Compound & Space group & Case & Theory & Ionization potential [eV] \\
\hline
zirconium oxide ZrO₂ & P2₁/c, monoclinic & (001) face, from the bulk band edges & ML-r2SCAN meta-GGA & 7.60 \\
calcium cadmium arsenide Ca₂CdAs₂ & Cm, monoclinic & (001) face, from the bulk band edges & ML-HSE06 hybrid DFT & 3.38 \\
alpha-Zn₃(BO₃)(PO₄) & - & (100) face, from the bulk band edges & ML-r2SCAN meta-GGA & 7.01 \\
SrCd3(CO3)4 & R32 & (01-12) surface, from the bulk band edges & ML-HSE06 hybrid DFT & 7.53 \\
Tl2CaP2S6·8H2O & C2/c & (10-1) surface, from the bulk band edges & ML-r2SCAN+rVV10 & 5.86 \\
indium vanadium oxide InVO₃ & P1̄, triclinic & (001) face, from the bulk band edges & ML-r2SCAN+U & 4.87 \\
ordered Sr₀.₇₅Ca₀.₂₅Ag₂Se₂(101̄2) surface & P3̄m1, trigonal & from the bulk band edges & ML-r2SCAN meta-GGA & 4.77 \\
barium bismuth titanium oxide BaBi₄Ti₄O₁₅ & F4̄3m, cubic & (100) face, from the bulk band edges & ML-r2SCAN meta-GGA & 5.95 \\
Al₄AsS₈(0001) surface & P3, trigonal & from the bulk band edges & ML-r2SCAN+rVV10 & 6.03 \\
MgGeO3 & R-3 & (01-12) surface, from the bulk band edges & ML-HSE06 hybrid DFT & 8.04 \\
C₂₄H₃₄N₂O₁₂(111) surface & P1̄, triclinic & from the bulk band edges & ML-HSE06 hybrid DFT & 6.32 \\
NaClF(001) surface & I4/mmm, tetragonal & from the bulk band edges & ML-r2SCAN+rVV10 & 6.88 \\
KIn₂SiAs₅(101) surface & Imm2, orthorhombic & from the bulk band edges & ML-r2SCAN meta-GGA & 4.14 \\
Lu₂O₂(SO₄) & C2/c, monoclinic & (110) face, from the bulk band edges & ML-HSE06 hybrid DFT & 7.89 \\
Ge2SiS6 & R-3m & (10-11) surface, from the bulk band edges & ML-HSE06 hybrid DFT & 6.80 \\
rubidium zinc chloride Rb₂ZnCl₄ & Pnma, orthorhombic & (001) face, from the bulk band edges & ML-r2SCAN+rVV10 & 6.63 \\